Predictions of a model fitted to DFT for real and hypothetical materials:

crystal & space group & functional & static k value \\
\hline
monoclinic Dy$_2$CoTiO$_6$ & P2$_1$/c, #14 & ML-r2SCAN+U and HSE06 & 23.3 \\
rhombohedral NaCa$_4$B$_3$N$_6$ & R-3m, #166 & ML-r2SCAN & 11.9 \\
trigonal LiCaCrCl$_6$ & P-31c, #163 & ML-r2SCAN+U and HSE06 & 6.32 \\
Be27GaAgPoS28 & P-1 & ML-r2SCAN and r2SCAN+rVV10 & 9.1 \\
hexagonal SbB$_3$O$_6$ & P6$_3$, #173 & ML-r2SCANh & 9.1 \\
SrCN2 & R-3m & ML-r2SCANh & 7.1 \\
tetragonal Mg$_7$Th$_2$O$_{11}$ & P4/nmm, #129 & ML-r2SCAN & 19.4 \\
triclinic CaY$_2$CrO$_6$ & P-1, #2 & ML-r2SCAN+U and HSE06 & 20.0 \\
Ca(Br3)F & P63/mmc & ML-HSE06 & 15.4 \\
Ba2PaBi3 & Imm2 & ML-r2SCAN & 26.5 \\
orthorhombic Ni$_4$TaNb$_4$Sb$_3$O$_{24}$ & Cmm2, #35 & ML-HSEsol & 23.3 \\
trigonal Ra$_2$Ba$_3$Ta$_4$O$_{15}$ & P-3m1, #164 & ML-HSE06 & 48.2 \\
orthorhombic YTeMoO$_7$ & Fdd2, #43 & ML-r2SCAN+U and HSE06 & 14.6 \\
trigonal Cs$_3$KHf$_2$O$_6$ & P312, #149 & ML-r2SCAN & 11.9 \\
tetragonal PbTiO$_4$ & I4$_1$/a, #88 & ML-PBE0 & 37.4 \\
Gd2TcGeO7 & C2/m & ML-r2SCAN & 20.3 \\
trigonal BaSrGa$_4$O$_8$ & P-31m, #162 & ML-r2SCANh & 12.7 \\
orthorhombic gadolinium titanium tantalate & Pna2$_1$, #33 & ML-PBEsol+U & 41.5 \\
tetragonal GeSi$_3$C$_4$ & P-4m2, #115 & ML-r2SCAN & 10.1 \\
SrBr2·2H2O & C2/c & ML-r2SCAN and r2SCAN+rVV10 & 7.5 \\
monoclinic Ba$_2$YCoO$_5$ & P2$_1$/c, #14 & ML-r2SCAN and HSE06 & 19.3 \\
orthorhombic BaIrAlO$_4$ & Imma, #74 & ML-r2SCAN+U and HSE06 & 12.6 \\
triclinic Mg$_{16}$TcAs$_7$N$_{24}$ & P1, #1 & ML-r2SCAN & 9.8 \\
monoclinic Cd$_4$Cu$_6$Hg$_2$O$_{15}$ & P2/c, #13 & ML-r2SCANh & 11.4 \\